Estimates, from a fitted model

# ML-estimated θ_D [K]; ML-estimated shear modulus [GPa]; ML-estimated melting point [K]; ML-estimated formation enthalpy [eV/atom]; ML-estimated volume per atom [Å³]
YGePt | 280 58 1950 -1.16 19.09
Ni$_{10}$Sb$_{3}$ | 320 59 1410 -0.23 12.65
Ba$_{0.38}$Sr$_{0.62}$Pb$_{3}$ | 130 17.1 976 -0.44 31.8
KCo$_{3}$Ru$_{4}$O$_{12}$ | 480 67 1480 -1.29 10.78
HfTaMoVZr | 250 49.7 1889 -0.14 18.44
Nb$_{0.2212}$Ta$_{0.6638}$B$_{2}$ | 670 219 3226 -0.66 8.83
Ta$_{9}$Cu$_{12}$As$_{4}$Se$_{12}$S$_{13}$ | 230 27.3 1301 -0.68 20.4
TbGa$_{3}$Fe | 330 56 1325 -0.50 17.20
Be$_{2}$VCd$_{3}$AgTe$_{8}$ | 170 15.3 1048 -0.37 28.6
AlBrO | 320 27.1 1148 -2.54 18.42
NaAl$_{0.99}$Zn$_{0.01}$Ge | 280 22.5 1028 -0.28 21.7
PdIrIn5 | 230 42.1 1064 -0.38 20.9
GaFe$_{14}$Pb | 350 59 1367 0.02 12.80
BaBi2Pd | 170 21.1 1192 -0.73 29.6
Mn$_{3}$Si$_{2}$Se$_{6}$ | 200 19.4 1241 -0.71 22.9
La$_{3}$Ir$_{2}$ClO$_{8}$ | 320 44.9 1769 -2.51 14.19
Na$_{5}$FeGe$_{8}$O$_{20}$ | 440 35.6 1284 -2.00 12.57
Cs2Se3As3 | 130 7.2 793 -0.65 34.0
TmBCu$_{2}$ | 330 59 1433 -0.36 13.84
Ca$_{6}$Si$_{6}$C | 430 38.1 1486 -0.45 23.0
Co$_{0.5}$Pt$_{0.75}$Ge | 290 63 1158 -0.38 14.62
Cu$_{3}$BPt$_{3}$ | 270 61 1293 -0.17 12.62
NaFeSb | 240 22.9 1116 -0.25 21.9
SrGe$_{2}$As$_{2}$ | 290 35.0 1217 -0.54 24.1
YTeO4 | 430 62 1729 -2.45 13.02
Tb$_{2}$YCu$_{2}$Te$_{2}$O$_{4}$ | 260 37.5 1817 -2.49 17.18
YPtN2 | 370 84 1873 -0.82 13.07
NbPbO$_{2}$ (P6$_{3}$/mmc) | 240 39.8 1545 -2.02 15.67
Sr$_{9}$Mn$_{6}$Ga$_{2}$P$_{12}$ | 300 33.2 1567 -1.04 23.5
Pr$_{3}$Fe$_{4}$Ge$_{13}$ (Pm$\bar{3}$n) | 330 51 1196 -0.40 17.88
Y$_{6}$Mg$_{0.98}$Sc$_{0.02}$Al$_{5}$ | 320 35.3 1386 -0.45 24.5
EuSn | 200 25.0 1453 -0.81 31.5